Estimated by a model fitted to DFT

Crystal & Theory & Work of separation [J/m²] \\
\hline
orthorhombic CaAg(111)/cubic Pd13Te3(111) stack & ML-estimated r2SCAN+rVV10 & 2.89 \\